Output of a DFT surrogate for possibly hypothetical materials.

In0.375Ga0.625As0.0625Sb0.9375/InAsSb (Sb fraction 0.1875) heterojunction on GaSb(001)
functional: ML-HSE06+SOC
remark: this method failed a lab check
electron barrier from the first layer into the second: -0.7 eV